{"formula": "monoclinic Li3Ca2PaS6", "sg": "C2/m, No. 12", "case": "(1 2 0)-oriented surface", "xc": "ML-RPBE", "adsorption energy of N by RPBE [eV]": 1.7}